Neural-network predictions for known or invented materials.

With ML-HSE06, we obtain for Ba₂Li₃Ti₅Ni₁₀Ge₃₀ (space group P3̄m1) a predicted band gap of 0.00 eV.